Machine-learning estimates, not calculations

{"formula": "Fd-3m carbon(111) grown on R-3m MgAl2Se4(0001)", "xc": "estimated r²SCAN+rVV10", "work of separation [J/m²]": 2.2}
{"formula": "Pmn2_1 AgCd2GaS4(010) grown on P-3m1 magnesium antimonide (10-11)", "xc": "estimated r²SCAN+rVV10", "work of separation [J/m²]": 0.6}
{"formula": "P6_3/mmc Al5C3N(0001) grown on Cccm SrGa2Te4(010)", "xc": "estimated r²SCAN+rVV10", "work of separation [J/m²]": 0.4}
{"formula": "Cmc2_1 disilicon dinitride oxide (100) grown on Cmce BaSiN2(010)", "xc": "estimated r²SCAN+rVV10", "work of separation [J/m²]": 1.1}